Learned estimates of DFT results for possibly hypothetical materials (not first-principles results).

Nb3Pt on Si(001) by ML-r2SCAN with HSE06 band edges (remark: this method failed a lab check) => electron barrier 0.41 eV
AlGaAs2(001) contacted by ScNiSi by ML-r2SCAN with HSE06 band edges (remark: this method failed a lab check) => electron barrier 0.72 eV
La2Sb on 6H-SiC(0001) by ML-r2SCAN with HSE06 band edges (remark: this method failed a lab check) => electron barrier 0.78 eV
C49-TiSi2 on GaN(000-1) by ML-r2SCAN with HSE06 band edges (remark: this method failed a lab check) => electron barrier 0.67 eV
GaN(0001) contacted by TaRh3 by ML-r2SCAN with HSE06 band edges (remark: this method failed a lab check) => electron barrier 1.61 eV
c-BN(110) contacted by AuCu3 by ML-r2SCAN with HSE06 band edges (remark: this method failed a lab check) => electron barrier 2.59 eV
Si(111) contacted by TaRh3 by ML-r2SCAN with HSE06 band edges (remark: this method failed a lab check) => electron barrier 0.64 eV
RhSn on H-terminated diamond(111) by ML-r2SCAN with HSE06 band edges (remark: this method failed a lab check) => electron barrier 4.81 eV
Si(111) contacted by Nb4N5 by ML-r2SCAN with HSE06 band edges (remark: this method failed a lab check) => electron barrier 0.51 eV
Cd2SeTe(001) contacted by Fe3Ge by ML-r2SCAN with HSE06 band edges (remark: this method failed a lab check) => electron barrier 0.09 eV
Si(111) contacted by EuSi2, with interfacial Zr by ML-r2SCAN with HSE06 band edges (remark: this method failed a lab check) => electron barrier 0.36 eV
Si(100) contacted by PdCoO2, with interfacial Pt by ML-r2SCAN with HSE06 band edges (remark: this method failed a lab check) => electron barrier 0.42 eV
Ti2Pd3 on GaAs(001) by ML-r2SCAN with HSE06 band edges (remark: this method failed a lab check) => electron barrier 0.60 eV
Nb3Sb on β-Ga2O3(-201) by ML-r2SCAN with HSE06 band edges (remark: this method failed a lab check) => electron barrier -0.05 eV
AlSb(001) contacted by V3Rh by ML-r2SCAN with HSE06 band edges (remark: this method failed a lab check) => electron barrier 1.12 eV
3C-SiC(100) contacted by Y5Si3 by ML-r2SCAN with HSE06 band edges (remark: this method failed a lab check) => electron barrier 0.39 eV
Ni3Sn4 on In2AsP(110) by ML-r2SCAN with HSE06 band edges (remark: this method failed a lab check) => electron barrier 0.01 eV
InGaP2(001) contacted by Ta3Sn by ML-r2SCAN with HSE06 band edges (remark: this method failed a lab check) => electron barrier 0.84 eV
Sc5Si3 on Si(001), with segregated Mo by ML-r2SCAN with HSE06 band edges (remark: this method failed a lab check) => electron barrier 0.19 eV
ZnO(000-1) contacted by TiSb by ML-r2SCAN with HSE06 band edges (remark: this method failed a lab check) => electron barrier -0.08 eV
α-Ga2O3(0001) contacted by Ti2Cu3 by ML-r2SCAN with HSE06 band edges (remark: this method failed a lab check) => electron barrier 0.10 eV
GaN(10-10) contacted by RhAs by ML-r2SCAN with HSE06 band edges (remark: this method failed a lab check) => electron barrier 1.19 eV
GaN(10-10) contacted by La2Sb by ML-r2SCAN with HSE06 band edges (remark: this method failed a lab check) => electron barrier 0.77 eV
c-BN(110) contacted by Mg2Cu by ML-r2SCAN with HSE06 band edges (remark: this method failed a lab check) => electron barrier 2.27 eV